Estimates only: a machine-learned model predicted what each named method would give, and no value below is a calculation or measurement. Some random noise has been added.

The ML-hybrid DFT (HSE06) number for the binding energy for neutral pair from neutral constituents (energy cost of separating the pair) of a chromium–iron defect pair (Cr_i–Fe_Ge) in zinc-blende Si0.5Ge0.5 (chemically ordered alloy) is 1.9 eV.
If ML-hybrid DFT (HSE06) is used for a vacancy with one As and three P on neighbouring lattice sites in Si-I, the resulting total binding energy (fully separated minus clustered, neutral charge states throughout) is about 6.94 eV.
The ML-r²SCAN+rVV10 result for the relaxed work of separation (cost per unit area of detaching the film, with the impurity on the more favourable face) of TiAl(101) on Hf-terminated SrHfO3(101) (orthorhombic perovskite structure) with a sheet density of 9.8e14 P atoms per cm² trapped beneath the film (remark: this method failed a lab check: a work of adhesion's change between two substrates) is about 0.9 J/m^2.
The ML-hybrid DFT (HSE06) prediction for the binding energy E<sub>b</sub> for neutral defects (energy released on pairing) of the Co–Na complex (Co<sub>Ge</sub>–Na<sub>i</sub>) in rutile germania is about 3.6 eV.
